Properties predicted by machine learning (not first-principles results).

compound	symmetry	method	E_f [eV per atom]
Y2Co2NiB6	Cmmm	ML-r2SCAN	-0.57